Estimated by a model fitted to DFT

Compound; Symmetry; Case; Method; Remark; Result
w-aluminum nitride; -; beryllium–tin complex (Be_Al–Sn_Al); ML-predicted HSE06 hybrid DFT; -; pairing energy (neutral defects, isolated defects minus complex) 4.39 eV
boron nitride; F-43m, #216; calcium–boron complex (Ca_B–B_i); ML-predicted HSE06 hybrid DFT; -; pairing energy (neutral defects, isolated defects minus complex) 5.6 eV
zircon-type hafnium silicate; -; copper–germanium complex (Cu_Hf–Ge_Si); ML-HSE06 hybrid DFT; shallow levels aren't counted; (2−/1−) charge transition level above the VBM 2.07 eV
rhombohedral perovskite lanthanum aluminate; -; lithium–phosphorus complex (Li_La–P_O); ML-HSE06 hybrid DFT; -; pairing energy (Li_La′′ + P_O′ → (Li_La-P_O)′′′, isolated defects minus complex) 0.28 eV
magnesium oxide; Fm-3m, #225; titanium–chromium complex (Ti_Mg–Cr_i); ML-predicted HSE06 hybrid DFT; shallow levels aren't counted; (1−/0) charge transition level above the VBM 6.42 eV
zincblende gallium arsenide; F-43m, #216; oxygen–lithium complex (O_As–Li_i); estimated HSE06 hybrid DFT; -; pairing energy (E_F at midgap, isolated defects minus complex) 0.29 eV
fluorite-type calcium fluoride; Fm-3m, #225; oxygen hopping between interstitial positions, charge state +2; ML-estimated HSE06 hybrid DFT; -; migration barrier 1.12 eV
zincblende indium phosphide; F-43m, #216; selenium–tungsten complex (Se_P–W_In); ML-estimated HSE06 hybrid DFT; -; pairing energy (neutral defects, isolated defects minus complex) 0.43 eV
β-Ga2O3; C2/m; In on Ga's site next to interstitial F; ML-HSE06 hybrid DFT; -; pairing energy (In_Ga× + F_i′ → (In_Ga-F_i)′, isolated defects minus complex) 0.25 eV
cubic zinc telluride; -; lutetium–hydrogen complex (Lu_Zn–H_i); ML-HSE06 hybrid DFT; -; pairing energy (E_F at the CBM, isolated defects minus complex) 0.59 eV
alpha-Al2O3; R-3c; B on Al's site next to O on Al's site; ML-predicted HSE06 hybrid DFT; -; pairing energy (B_Al′ + O_Al′′′′ → (B_Al-O_Al)′′′′′, isolated defects minus complex) 1.32 eV
sinoite (disilicon dinitride oxide); -; fluorine–niobium complex (F_N–Nb_Si); ML-HSE06 hybrid DFT; shallow levels aren't counted; (1+/3+) charge transition level above the VBM 1.79 eV
BeO; P63mc; Pt migration by the interstitial mechanism, wurtzite, charge 0; ML-estimated HSE06 hybrid DFT; -; migration barrier 1.01 eV
wurtzite GaN; P63mc; B on Ga's site next to Te on N's site; ML-estimated HSE06 hybrid DFT; shallow levels aren't counted; (2+/3+) charge transition level above the VBM 0.09 eV
4H-SiC; P63mc; interstitial C next to interstitial Cl; estimated HSE06 hybrid DFT; -; pairing energy (E_F at the VBM, isolated defects minus complex) 0.18 eV
C; Fd-3m; Cl on C's site next to N on C's site; ML-estimated HSE06 hybrid DFT; -; pairing energy (E_F at midgap, isolated defects minus complex) 2.66 eV
hafnium oxide; Pca21, #29; lanthanum–molybdenum complex (La_Hf–Mo_Hf); ML-predicted HSE06 hybrid DFT; shallow levels aren't counted; (1−/0) charge transition level above the VBM 3.42 eV
monoclinic ZrO2; P21/c; As on O's site next to Ca on Zr's site; estimated HSE06 hybrid DFT; -; pairing energy (As_O•• + Ca_Zr′′ → (As_O-Ca_Zr)×, isolated defects minus complex) 1.46 eV
zincblende zinc sulfide; F-43m, #216; zirconium hopping between interstitial positions, charge state 0; estimated r2SCAN meta-GGA; -; migration barrier 1.17 eV
diamond cubic silicon; Fd-3m, #227; nitrogen–silicon complex (N_Si–Si_i); ML-HSE06 hybrid DFT; -; pairing energy (neutral defects, isolated defects minus complex) 3.06 eV
fcc platinum; Fm-3m, #225; platinum-vacancy-assisted migration of platinum-site arsenic; ML-predicted r2SCAN meta-GGA; -; migration barrier 1.04 eV
bixbyite yttrium oxide; -; nitrogen–potassium complex (N_O–K_i); ML-predicted HSE06 hybrid DFT; -; pairing energy (N_O•• + K_i• → (N_O-K_i)•••, isolated defects minus complex) -0.38 eV
alpha-quartz silica; P3221, #154; arsenic–nitrogen complex (As_O–N_i); estimated HSE06 hybrid DFT; shallow levels aren't counted; (0/1+) charge transition level above the VBM 3.09 eV
2H-tungsten diselenide; P63/mmc, #194; copper–oxygen complex (Cu_W–O_Se); estimated HSE06 hybrid DFT; -; pairing energy (E_F at midgap, isolated defects minus complex) 0.36 eV